Approximate values from a learned model for materials that may not exist.

We ran ML-r2SCAN on the (11-20) surface of NdMoN3 (R3c) (remark: 4f levels left out) and found that its ionization potential is 5.54 eV.
When GaSbO$_4$(11$\bar{1}$) surface (P2/c) is calculated with ML-r2SCAN, the ionization potential is 7.73 eV.
When the (11-20) surface of ScAl7O12 (R3c) is calculated with ML-r2SCAN, the ionization potential is 6.84 eV.
We ran ML-r2SCAN on the (-112) surface of Lu2Zr2O7 (P-1) and found that its ionization potential is 6.37 eV.